LiSbS2 in C2/c, O_{Sb} center; ML-HSE06 (remark: further charges may be stable); trap level Et − Ev (0/-): 0.0 eV
barium zirconate in Pm-3m, Zr_{Ba} center; ML-DD-RSH-CAM (remark: further charges may be stable); trap level Et − Ev (0/-): 5.4 eV
Sc3TiTe2As3S9 in C2/m, V_{Te} center; ML-DD-RSH-CAM (remark: further charges may be stable); trap level Et − Ev (0/-): 0.7 eV
BaHSi2B2O8F in Cm, V_{F} center; ML-HSE06 (remark: further charges may be stable); trap level Et − Ev (0/-): 5.6 eV
Ag3TaS4 in P-43m, Ni_{Ta} center; ML-HSE06 (remark: further charges may be stable); trap level Et − Ev (0/-): 0.7 eV
K2AgErBr6 in Fm-3m, Mg on Er's site; ML-r²SCAN+rVV10 with HSE06 band edges (remark: further charges may be stable; 4f levels left out); trap level Et − Ev (0/-): 1.1 eV
CdInAsS in R3m, Mg_{In} center; ML-r²SCAN+rVV10 with HSE06 band edges (remark: further charges may be stable); trap level Et − Ev (0/-): 0.0 eV
Tm2GaSiSe4 in P-3m1, Se_{Si} center; ML-HSE06 (remark: further charges may be stable; 4f levels left out); trap level Et − Ev (0/-): 0.8 eV
CuScO2 in P3m1, Mg on Sc's site; ML-r²SCAN with HSE06 band edges (remark: further charges may be stable); trap level Et − Ev (0/-): 0.4 eV
K2CaP2O6 in R-3m, N_{P} center; ML-HSE06 (remark: further charges may be stable); trap level Et − Ev (0/-): 3.9 eV
magnesium orthovanadate in R-3m, Ni_{V} center; ML-r²SCAN with HSE06 band edges (remark: further charges may be stable); trap level Et − Ev (0/-): 2.8 eV
Al2MoO6 in P4_2/mnm, Co_{Mo} center; ML-DD-RSH-CAM (remark: further charges may be stable); trap level Et − Ev (0/-): 1.0 eV